The following values are all machine-learning estimates of the named functional's results, rather than calculations or measurements. Some random noise has been added.

The ML-predicted HSE06 data give the Eb (energy released on pairing) for neutral defects for a vacancy of S next to interstitial Zr in 2H-MoS2 (P63/mmc) as about 2.68 eV.
In this work, the binding energy of the complex for neutral pair from neutral constituents (energy cost of separating the pair) for the vacancy-Pd pair (V_O–Pd_i) in hexagonal lanthana (No. 164) at the ML-predicted HSE06 level is 3.1 eV.
The ML-predicted HSE06 data give the pairing energy for neutral defects (> 0 is attractive) for W_La–Nb_i in rhombohedral perovskite AlLaO3 as 6.2 eV.
We report the ML-predicted HSE06 E_bind (neutral pair from neutral constituents, > 0 is attractive) for the arsenic–carbon complex (As_O–C_O) in cubic Y2O3 (Ia-3) as about 2.7 eV.
If you need the binding energy (positive if they attract) (between neutral defects) for the complex formed by a Ca-for-Ga substitution and a P-for-N substitution in wurtzite gallium nitride, ML-predicted HSE06 gives 0.1 eV.
Density functional theory with ML-predicted HSE06 puts the binding energy (positive if they attract) (between neutral defects) for the Na interstitial adjacent to a vanadium substitutional on Zn in zinc blende ZnS at about 1.3 eV.
[ML-predicted HSE06] The binding energy E$_{b}$ (energy released on pairing) for neutral defects for the boron self-interstitial paired with manganese at an interstitial site (B$_{i}$–Mn$_{i}$) in zinc-blende boron nitride is 1.4 eV.
We consider the scandium–cobalt complex (Sc_i–Co_i) in cubic zinc telluride, for which the ML-predicted HSE06 binding energy (positive if they attract) (between neutral defects) is 1.6 eV.
Property: binding energy E$_b$ (> 0 is attractive) for neutral defects; system: the As–Mn complex (As$_\text{O}$–Mn$_\text{i}$) in θ-alumina (C2/m); ML-predicted HSE06 value: about 4.2 eV.
In the ML-predicted HSE06 description of the Ag-vacancy pair (Ag<sub>i</sub>–V<sub>Ga</sub>) in gallium arsenide (GaAs), the association energy for neutral pair from neutral constituents (positive if bound) is 3.4 eV.
